Surrogate-model predictions

surrogate r2SCAN+rVV10 predicts that hexagonal TaSi$_{2}$(0001) on a monoclinic NbAs$_{2}$(001) substrate has a work of separation of 3.4 J/m2. surrogate r2SCAN+rVV10 gives I4/mmm TiAl3(112) on Pmmn Cu3Ge(001) a work of separation of 2.8 J/m2.